ML-r²SCAN, quasi-harmonic to first order predicts that PtB2 (P6/mmm) has an average linear CTE at 300 K (r2SCAN) of 8.2 ppm/°C.
ML-r2SCAN predicts that FeCuGa (P63/mmc, #194) has an orientation-averaged linear expansion coefficient α(300 K) of 15.4 ppm/°C.
ML-r²SCAN, quasi-harmonic to first order gives dimolybdenum boride (P6mm, #183) an average linear CTE at 300 K (r2SCAN) of 5.4 ppm/°C.
ML-r²SCAN, quasi-harmonic to first order gives MgTi3O6 (R-3, #148) an average linear CTE at 300 K (r2SCAN) of 7.4 ppm/°C.
ML-r²SCAN+rVV10, quasi-harmonic to first order predicts that LiAlP2S6 (P-31c, #163) has an average linear CTE at 300 K (r2SCAN) of 15.5 ppm/°C.
ML-r²SCAN, quasi-harmonic to first order predicts that Y15Al32Ni2Ge14B6 (P4/mmm, #123) has an average linear CTE at 300 K (r2SCAN) of 11.4 ppm/°C.
ML-r2SCAN predicts that LaGa2 (P6/mmm, #191) has an orientation-averaged linear expansion coefficient α(300 K) of 12.1 ppm/°C.
ML-r2SCAN predicts that Be2O3 (P21/c, #14) has an orientation-averaged linear expansion coefficient α(300 K) of 2.2 ppm/°C.
ML-r²SCAN+rVV10, quasi-harmonic to first order predicts that KAs4 (Fmmm, #69) has an average linear CTE at 300 K (r2SCAN) of 24.6 ppm/°C.
ML-r2SCAN predicts that C12H15BrN2O2 (P21/m, #11) has an orientation-averaged linear expansion coefficient α(300 K) of 23.7 ppm/°C.
ML-r2SCAN gives Sc7Al15Ge8 (C2/m, #12) an orientation-averaged linear expansion coefficient α(300 K) of 13.8 ppm/°C.
ML-r²SCAN, quasi-harmonic to first order gives Ce2Ni5C3 (R-3m, #166) an average linear CTE at 300 K (r2SCAN) of 9.1 ppm/°C.